Estimates, from a fitted model

For each compound: ML-estimated lattice constant a [nm]; ML-estimated volume per atom [Å³]; ML-estimated shear modulus [gigapascals]; ML-estimated Debye θ [K]
tetragonal Ho2Zn2SiO7 (P-421m) = 0.782, 12.0, 63, 445
tetragonal Rb2Zn(GeSe3)2 (P4/ncc) = 0.946, 29, 11.2, 169
cubic SmRh4As12 (Im-3) = 0.870, 18.3, 69, 337
LiIn2Co (Fm-3m) = 0.632, 16.3, 41.9, 294
tetragonal Ce2Ir2Mg (P4/mbm) = 0.835, 22, 32.0, 192
rhombohedral Gd6MoO12 (R-3) = 0.978, 14.0, 65, 393
cubic Mn2GaH (F-43m) = 0.4030, 11.2, 53, 375
tetragonal V2Zn3GeAs4 (I4/mmm) = 0.4261, 18.3, 40.4, 294